Estimates, from a fitted model

ML-estimated optical dielectric constant:
CuAuBr5: 6.8
Rb3SbBr5Cl3: 2.98
AlNiSe2: 9.6
Mg2Pr3Nb3O14: 4.43
KMoBi: 13.3
CdH2: 5.2
Rh0.06Ru0.94S1.96: 13.5
RbMnInS3: 4.42
MnAs4O8: 3.69
LiF0.6Cl0.4: 2.36
CsNbGeO5: 3.66
Ca2Si0.96Ge0.04: 13.3
tetragonal PrOF (P4/nmm, no. 129): 3.43
Fe2MgSe4: 9.1
MnBi0.01Sb1.99Te4: 30.2
GdGa12As9P4: 10.7